Ag3NiRu2Te2 (No. 72) by ML-r2SCAN meta-GGA -> plasma energy ħω_p (r2SCAN) 2.80 eV
Ni3Ge on Ga2AsP(001) by ML-r2SCAN meta-GGA -> interface energy 0.98 J/m²
Bi8CoIrLi3Zn3 (No. 157) by ML-r2SCAN+rVV10 -> free-carrier plasma frequency 3.60 eV
AlPt2Y6 (No. 71) by ML-r2SCAN meta-GGA -> predicted bandgap energy 0.00 eV